# A fitted model's guesses for materials that may not exist (not simulated directly)

[an ML model of the study of a defect (r²SCAN, against HSE06's band edges)] GaSb (F-43m), H(i) (remark: further charges may be stable): defect's formation energy in mid-gap, under the growth that favours it = 2.03 eV
[ML-r²SCAN] amorphous In33La13Se54 (remark: a learned potential made the glass): static dielectric constant = 21.7
[ML-r²SCAN] V3OS(100) surface (Cmcm): work function = 3.82 eV
[ML-PBE0] SiO2 (P3_221), S(O) (remark: further charges may be stable): transition level above valence band (+1/0) = 1.89 eV
[ML-r²SCAN] Rb3AsO4 (Pnma): electron effective mass = 0.46 m_e
[ML-r²SCAN with HSE06 band edges] K2SeO3 (P-3m1), Sn(K) (remark: further charges may be stable): transition level above valence band (+1/0) = 3.28 eV
[ML-HSE] VSbO4 (Pna2_1), vanadium-on-Sb antisite defect (remark: further charges may be stable): transition level above valence band (+1/0) = 1.33 eV
[ML-r²SCAN with hybrid band edges] 4H-SiC covered by a-BeO0.86N0.1 (remark: a learned potential made the glass; this method failed a lab check): electron barrier = 2.05 eV
[ML-r²SCAN with hybrid band edges] InGaAs2 covered by a-Ge0.8Ga0.2O1.9 (remark: a learned potential made the glass; this method failed a lab check): electron barrier = 1.50 eV
[ML-HSE] PbSeO3 (P4_1): estimated band gap = 4.40 eV
[ML-HSE06 + SOC] interface of GaAs1−xSbx (x = 0.375) with In0.3125Al0.1875Ga0.5As on InP(001) (remark: this method failed a lab check): electron barrier from the first layer into the second = -0.09 eV
[ML-r²SCAN+rVV10] Cd(0001)/B2O3(01−11) (trigonal boria structure) (remark: this method failed a lab check): work of separation = 0.25 J/m²
[ML-r²SCAN] ZnPd9Rh2 (P4/mmm), Rh and Zn on each other's sites, charge: 0: energy to exchange two nearby atoms = -0.03 eV
[ML-HSE06 + SOC] interface of AlxGa1−xN (x = 0.3125) with In0.125Al0.5625Ga0.3125N on Al0.1875Ga0.8125N(10−10) (remark: this method failed a lab check): electron barrier from the first layer into the second = -0.13 eV
[ML-r²SCAN] a-ZrO2 with a N3Co metal gate (remark: a learned potential made the glass; this method failed a lab check): effective work function = 4.20 eV
[ML-r²SCAN] SnTl3HfAs5 (P-4m2): resistivity at 300 K = 86 μΩ cm